## Ta0.93Nb0.07O2.5 glass
ML-r2SCAN meta-GGA results
remark: a learned potential made the glass
static dielectric constant ε0: 19.8

## Si0.81La0.19OxNy glass (N/(N+O) = 0.33)
ML-r2SCAN meta-GGA results
remark: a learned potential made the glass
static dielectric constant ε0: 9.4

## In0.55Sn0.18Zn0.17Al0.1O1.505 glass
ML-r2SCAN meta-GGA results
remark: a learned potential made the glass
static dielectric constant ε0: 15.0

## P20S43Te37 glass
ML-r2SCAN meta-GGA results
remark: a learned potential made the glass
static dielectric constant ε0: 17.2

## amorphous Hf66Al34 oxynitride with 23% N
ML-r2SCAN meta-GGA results
remark: a learned potential made the glass
static dielectric constant ε0: 17.8

## amorphous Sb18Ge12P11Te59
ML-r2SCAN meta-GGA results
remark: a learned potential made the glass
static dielectric constant ε0: 36.9

## Ti0.53Ba0.47O1.53 glass
ML-r2SCAN meta-GGA results
remark: a learned potential made the glass
static dielectric constant ε0: 16.3

## amorphous Al54Ge34B12 oxide
ML-r2SCAN meta-GGA results
remark: a learned potential made the glass
static dielectric constant ε0: 7.9

## In10Se76Ti14 glass
ML-r2SCAN meta-GGA results
remark: a learned potential made the glass
static dielectric constant ε0: 15.4

## P38S11Se37W14 glass
ML-r2SCAN meta-GGA results
remark: a learned potential made the glass
static dielectric constant ε0: 11.3

## H37Ir10Si53 glass (mass density 2.211 g cm⁻³)
ML-r2SCAN meta-GGA results
remark: a learned potential made the glass
static dielectric constant ε0: 13.7

## Si0.47Mg0.24Ti0.15Nb0.14OxNy glass (N/(N+O) = 0.18)
ML-r2SCAN meta-GGA results
remark: a learned potential made the glass
static dielectric constant ε0: 10.6

## Co46Te54 glass (mass density 2.391 g cm⁻³)
ML-r2SCAN meta-GGA results
remark: a learned potential made the glass
static dielectric constant ε0: 20.6

## Ge6Sb28Se26Te40 glass
ML-r2SCAN meta-GGA results
remark: a learned potential made the glass
static dielectric constant ε0: 33.8

## C26H56N9Sr9 glass (mass density 2.820 g cm⁻³)
ML-r2SCAN meta-GGA results
remark: a learned potential made the glass
static dielectric constant ε0: 9.0

## amorphous Fe50Al42W8 oxide
ML-r2SCAN meta-GGA results
remark: a learned potential made the glass
static dielectric constant ε0: 11.8